Estimates from a network trained on simulations (not simulated directly).

Calculations on barium aluminosilicate [P6₃/m, hexagonal] with ML-DD-RSH-CAM with spin-orbit coupling yield a predicted band gap of 9.27 eV.
Calculations on the Sr₄In₂N(112) surface [I4₁/amd, tetragonal] with ML-DFT-r2SCAN yield a work function Φ of 2.39 eV.
Calculations on a neutral vacancy on the oxygen sublattice in SrFeMoO₄ [Pmc2₁, orthorhombic] (oxygen-rich environment) with ML-r2SCAN+U yield a formation energy of 4.69 eV.
With ML-DFT-r2SCAN, we obtain for Ca₂RhB₁₀ [Pbam, orthorhombic] a plasma frequency ωp of 2.36 eV.
Calculations on CaInGaO₄ [R3m, rhombohedral] with ML-DFT-HSE06 yield a high-frequency relative permittivity of 3.46.
Calculations on barium indate [Ima2, orthorhombic] with ML-DFT-r2SCAN (remark: without LO-TO splitting) yield a highest phonon wavenumber at q = 0 (without LO–TO splitting) of 649 1/cm.
With ML-r2SCAN with HSE06's shift, we obtain for a-ZrO₂-La₂O₃-Ta₂O₅ (molar ratio 76.5:21:2.5) (remark: a learned potential made the glass; this method failed a lab check) a predicted Tauc gap of 5.15 eV.
With ML-r2SCAN+rVV10 with HSE06 band edges, we obtain for a film of CaMg₂N₂(0001) on HgO(10-10) (P6₃mc) a band offset VBM(film) − VBM(substrate) of 0.61 eV.
Calculations on the CuGaTi₂O₆(20-1) surface [C2/m, monoclinic] with ML-r2SCAN+U yield a surface energy per unit area of 0.66 J m-2.
Calculations on the K₀.₅Na₀.₅NbO₃–LaAl₀.₇₅Sc₀.₂₅O₃ heterointerface, pseudomorphic on LaScO₃(001) with an ML model of a dielectric-dependent hybrid+SOC (remark: this method failed a lab check) yield a band offset VBM(first layer) − VBM(second layer) of 0.21 eV.
With ML-RPBE, we obtain for the MnRuIrCd(111) surface [F-43m, cubic] a nitrogen adsorption energy calculated with the RPBE functional of -0.76 eV.
With ML-DFT-r2SCAN, we obtain for a neutral Ga vacancy in Na3GaCr2O6 [C2/m] (Ga-rich) a formation energy of 6.50 eV.
With ML-DFT-r2SCAN, we obtain for CaSnF₆ [C2/c, monoclinic] (remark: without LO-TO splitting) a highest phonon wavenumber at q = 0 (without LO–TO splitting) of 616 1/cm.
With ML-r2SCAN+rVV10, we obtain for a W(110)/Fe2P-type Pd₂Si(11−21) stack (remark: this method failed a lab check) a W_sep of 4.14 J m-2.
With ML-DFT-r2SCAN, we obtain for YbAl₂Si₂ [P-3m1, trigonal] a plasma frequency ωp of 2.92 eV.
Calculations on Ni₆InWSe₈ [F-43m, cubic] with ML-r2SCAN+rVV10 yield a modulus of rigidity of 22.5 GPa.
With ML-DFT-r2SCAN, we obtain for a-Al₂O₃-SiO₂-GeO₂ (molar ratio 29.9:41.6:28.6) (remark: a learned potential made the glass) an εs of 6.26.
With ML-DFT-r2SCAN, we obtain for CaMn in contact with Al₂O₃, interfacial oxygen 4.5 nm⁻² (remark: a learned potential made the glass) an unrelaxed work of adhesion of 2.45 J m-2.
Calculations on Al₇Fe₆S₁₂ [I-4, tetragonal] with ML-DFT-HSE06 yield a predicted band gap of 1.10 eV.
Calculations on W₃MnSe₄S₄ [P3m1, trigonal] with ML-r2SCAN+rVV10 yield an electron band mass of 1.12 m0.
With ML-DFT-r2SCAN, we obtain for Sc5Ni6Al [Immm] a modulus of rigidity of 47.9 GPa.
Calculations on the (010) surface of LiNd(SeO4)2 [P-1] with ML-DFT-r2SCAN (remark: 4f levels left out) yield a VBM depth below vacuum of 8.22 eV.
Calculations on a film of Cu₂SnS₃(010) on AgYTe₂(100), coincidence cell 2 with ML-r2SCAN+rVV10 with HSE06 band edges yield a band offset VBM(film) − VBM(substrate) of 0.04 eV.
With ML-DFT-HSE06, we obtain for Rb₆SrLa₄Te₁₇W₃ [R-3m, rhombohedral] a predicted band gap of 0.35 eV.
With ML-r2SCAN+rVV10 with HSE06 band edges, we obtain for Fm-3m HfN(100) on I-43d Bi4Ge3O12(100) (remark: this method failed a lab check) a Schottky barrier Φn of 1.43 eV.
Calculations on As on Se's site in La6Zn2O6Te2Se3 [I-4m2] with an ML model of the study of a defect (r2SCAN, against HSE06's band edges) (remark: further charges may be stable) yield a formation energy of the defect with the Fermi level at mid-gap, under growth conditions that favour it of 0.02 eV.
Calculations on Al on Zn's site in ZnZrNb2O8 [P2] (in the growth that favours it most) with ML-r2SCAN with HSE06 band edges (remark: further charges may be stable) yield a formation energy with the Fermi level at midgap of -0.98 eV.
With ML-DFT-r2SCAN, we obtain for MoNb₃Ni₁₂ [P4/mmm, tetragonal] a heat of formation of -0.15 eV/atom.
Calculations on P63/mmc CuAlO2(10-10) on C2/c CaAl4O7(100), fit 2 with ML-r2SCAN+rVV10 with HSE06 band edges yield a band offset VBM(film) − VBM(substrate) of 1.92 eV.
With ML-DFT-r2SCAN, we obtain for the Mg₂Sn₂As₃P(110) surface [C2, monoclinic] (from the bulk band edges) a VBM depth below vacuum of 5.13 eV.
With ML-r2SCAN+U, we obtain for MnFeO₃ [R-3, rhombohedral] an average linear thermal expansivity at room temperature of 7.9 ×10⁻⁶ K⁻¹.
With ML-r2SCAN with HSE06's shift, we obtain for a-Ge₇₇Ga₂₃ (remark: a learned potential made the glass; this method failed a lab check) a predicted Tauc gap of 0.59 eV.